Machine-learning estimates, not calculations

Crystal & Symmetry & Case & Functional & Result \\
\hline
3C-SiC & - & W substituting C and migrating via a C vacancy with charge 0 & surrogate r2SCAN & hopping barrier for long-range diffusion 5.16 eV \\
fluorite CaF2 & - & Pd_i in the +2 charge state & estimated HSE06 & long-range migration barrier 2.05 eV \\
zinc-blende CdTe & - & interstitial P atoms with charge -1 & ML-r2SCAN & rate-limiting migration barrier 0.73 eV \\
GaP & F-43m & Si migration by the interstitial mechanism, zinc-blende, charge +2 & estimated HSE06 & diffusion barrier 1.27 eV \\
ZnS & F-43m & interstitial Re diffusion, zinc-blende, charge +1 & ML-predicted HSE06 & diffusion barrier 1.26 eV \\
HfZrO4 & Pc & migration of interstitial yttrium, ordered ferroelectric, charge +3 & ML-r2SCAN & rate-limiting migration barrier 2.29 eV \\
Cu & Fm-3m & Sc hopping via vacancies, fcc, on Cu's site, paired with a vacancy of Cu & ML-predicted r2SCAN & diffusion barrier 0.86 eV \\
HfSiO4 & I41/amd & Fe atom at an interstitial site in the +4 charge state, zircon-type & ML-r2SCAN & long-range migration barrier 0.94 eV \\
bixbyite In2O3 & - & interstitial Ga atom [+3] & ML-r2SCAN & long-range migration barrier 1.01 eV \\
Cu2O & Pn-3m & S(i)(-2), cuprite & ML-estimated r2SCAN & rate-limiting migration barrier 0.39 eV \\
zircon, ZrSiO4 & - & interstitial Sn atom, q = +2 & ML-predicted r2SCAN & migration energy 0.62 eV \\
zinc-blende GaAs & - & Be_int(0) & surrogate r2SCAN & migration enthalpy 0.81 eV \\
silicon & - & diffusing As interstitials in the 0 charge state & ML-predicted HSE06 & energy barrier for diffusion (excluding formation) 0.26 eV \\
TiO2 & I41/amd & -1 state of Au(i), anatase & surrogate r2SCAN & migration enthalpy 1.02 eV \\
MgO & Fm-3m & Pt_int, q = 0, rock-salt & ML-estimated HSE06 & energy barrier for diffusion (excluding formation) 0.82 eV \\
θ-Al2O3 & - & interstitial Ta in the +1 charge state & ML-estimated r2SCAN & migration enthalpy 0.89 eV \\